Approximate values from a learned model for known or invented materials (not simulated directly)

crystal; symmetry; theory; result
KLaYbCr2RhO11; C2/m; ML-r2SCAN shifted to the HSE06 gap; onset of direct absorption at 1 per μm 2.49 eV
Tm₂V₃Ge₄; P2₁/c; ML-DFT-r2SCAN; elastic constant (C44) 91.1 GPa
CaPdCuMg; R3m; ML-DFT-r2SCAN; interband ε2 (5 eV) 3.09
Sr4CoO6; R-3c; ML-r2SCAN+U shifted to the HSE06 gap; birefringence at 589 nm 0.029
SrAg₂ZrS₄; P2₁; ML-DFT-r2SCAN; largest longitudinal e 0.30 C/m²
Ca₃Ga₂Ge₃; Cmcm; ML-DFT-r2SCAN; density 4.37 g/cm³
YIrGa₄; Pmma; ML-DFT-r2SCAN; lowest plasmon 15.3 eV
Au₆ZnGe₂; C2/m; ML-DFT-r2SCAN; mean sound speed 1.22 km/s